Estimates for ideal, clean interfaces

| Formula | Functional | Work of separation [J m⁻²] |
|---|---|---|
| film of TiO(201) on WSi2(101) | ML-r2SCAN+rVV10 | 2.84 |
| film of FeSn(10-10) on TiIr3(111) | ML-r2SCAN+rVV10 | 3.59 |
| film of Ti(10-11) on Pa(110) | ML-r2SCAN+rVV10 | 3.47 |
| R-3m Ti5Al2C3(0001) on I41md TaP(103) | ML-r2SCAN+rVV10 | 4.22 |